Learned estimates of DFT results for possibly hypothetical materials (not simulated directly)

Calculations on W3Ni/a-Al2O3 with ML-r²SCAN (remark: a learned potential made the glass; this method failed a lab check) yield an effective gate work function φm,eff of 4.1 eV.
With ML-r2SCAN+U, we obtain for Si4Se7 (P-1, No. 2) a shear elastic modulus of 6 GPa.
With ML-r2SCAN+rVV10, we obtain for Mg6Sr2O (Fm-3m, No. 225) a predicted band gap Eg of 0.0 eV.
Calculations on Pd4Cr5 (I4/mmm, No. 139) with ML-r²SCAN yield a K0 of 138 GPa.
Calculations on Ba5O(PO4)3 (P63/m) (at 300 K) with ML-r²SCAN yield a κ_lat without phonon-isotope scattering of 1.0 W/(m·K).
Calculations on LaHgGaTiO6 (Pc, No. 7) with ML-r²SCAN yield a ΔEf of -2.5 eV per atom.
With an ML model of a dielectric-dependent hybrid + spin-orbit coupling, we obtain for the LaScO3/PbSnO3 heterojunction, strained to Sr0.5Pb0.5HfO3 (001) (remark: this method failed a lab check) a barrier height for holes going from LaScO3 to PbSnO3 of -0.5 eV.
With ML-r²SCAN, we obtain for SnFe2P2 (I4/mmm, No. 139) a shear elastic modulus of 60 GPa.
Calculations on a (11-3)-oriented surface of GdTi8O6 (P2/m, No. 10) with ML-r²SCAN yield a work function φ of 3.4 eV.
With ML-r²SCAN, we obtain for Ir2ZnFe3 (P4/mmm, No. 123) a plasma frequency of 3.9 eV.
Calculations on InSb(110) (F-43m) contacted by Ti(0001) (P63/mmc) with ML-r2SCAN+rVV10 with HSE06 band edges (remark: this method failed a lab check) yield a Schottky barrier Φn of -0.3 eV.
With ML-r²SCAN, we obtain for ZrTa3Cr8Sn5C8 (Pmma, No. 51) a predicted band gap Eg of 0.0 eV.